Predictions of a model fitted to DFT for real and hypothetical materials:

Crystal	Space group	System	Method	Remark	Result
Ir3Lu on amorphous ZrO2	-	-	ML-r2SCAN meta-GGA	a learned potential made the glass	unrelaxed interfacial separation energy per unit area 3.36 J/m²
ZnGe3O6	Cmmm, orthorhombic	T = 300 K	ML-r2SCAN meta-GGA	-	monoisotopic lattice thermal conductivity 4.0 W m-1 K-1
CaMnSnO4	P-1	-	ML-HSE06 hybrid DFT	-	ε_inf 3.56
β-Al1.25In0.5Ga0.25O3–β-Al0.75In0.5Ga0.75O3 heterointerface on β-Ga2O3(−201)	-	-	an ML model of a dielectric-dependent hybrid with spin–orbit coupling	this method failed a lab check	VBO (first layer relative to the second layer) -0.20 eV
Y3ScMg4	P4/mmm, tetragonal	single Sc ↔ Y site swap, charge: 0	ML-r2SCAN meta-GGA	-	energy cost of swapping two nearby atoms 0.06 eV
NiTa2Si2	P4/mbm, tetragonal	(100) face	ML-r2SCAN meta-GGA	-	surface energy σ 2.32 J/m²
La5Sc	Cmcm, orthorhombic	(010) face	ML-DFT-LDA	-	workfunction 3.17 eV
Ba2ZrO4(001) (I4/mmm) with a Rh2P(110) (Fm-3m) overlayer	-	-	ML-r2SCAN+rVV10 with HSE06 band edges	this method failed a lab check	n-type SBH 1.89 eV
In0.6875Ga0.3125As0.3125P0.6875–In0.4375Al0.5625As0.375P0.625 heterointerface on In0.125Ga0.875P(001)	-	-	ML-HSE06 with spin–orbit coupling	this method failed a lab check	CBO (second layer relative to the first layer) 0.07 eV
SmMn2NiAs6O21	Pm, monoclinic	-	ML-r2SCAN+U and PBEsol+U	-	ε_inf 3.92
ScNi9In2	R-3m, rhombohedral	single In ↔ Sc site swap, charge: 0	ML-r2SCAN meta-GGA	-	energy cost of swapping two nearby atoms 0.43 eV
melt-quenched amorphous Sn0.3Sb0.07Te0.38Se0.25	-	-	ML-r2SCAN+rVV10	a learned potential made the glass	Young's modulus E 23.2 GPa
CsH3As4O12	P1, triclinic	-	ML-r2SCAN meta-GGA	-	low-frequency dielectric constant 6.7
K3OI(100) (Pm-3m)/Sc2Te3(001) (Fddd) stack	-	-	ML-r2SCAN+rVV10 with HSE06 band edges	-	VBO (film relative to the substrate) -1.37 eV
NaBa4Sb3O12	Im-3m, cubic	-	ML-r2SCAN meta-GGA	-	low-frequency dielectric constant 20.9
NdPdBi(110) (F-43m)/LaN(100) (Fm-3m), fit 2	-	-	ML-r2SCAN+rVV10	this method failed a lab check	separation work 1.10 J/m²
Si(111) covered by Sc5Si3, with interfacial S	-	-	ML-r2SCAN meta-GGA	-	areal energy density of the interface -0.15 J/m²
interface between Pd(111) and Pd2Si(0001)	-	-	ML-r2SCAN+rVV10	this method failed a lab check	ideal work of separation (W_sep) 3.45 J/m²
Ba2SmCu3O7	Pmmm	(011) surface	ML-r2SCAN meta-GGA	-	surface energy σ 0.96 J/m²
Ti6FeRh	I4/mmm	-	ML-r2SCAN meta-GGA	-	plasma frequency 3.20 eV
Ni3ZnGa2	P-3m1, trigonal	-	ML-r2SCAN meta-GGA	-	shear modulus G 46.2 GPa
MgI2(0001) (P-3m1)/YSi2(001) (I41/amd)	-	-	ML-r2SCAN+rVV10	this method failed a lab check	separation work 0.27 J/m²
Au2Ge2Se3	R3, rhombohedral	-	ML-r2SCAN+rVV10	-	ΔHf -0.09 eV atom⁻¹
β-Ga2O3–β-(Al0.125Ga0.875)2O3 heterointerface on β-La0.25Lu1.75O3(001)	-	-	an ML model of a dielectric-dependent hybrid with spin–orbit coupling	this method failed a lab check	VBO (first layer relative to the second layer) 0.03 eV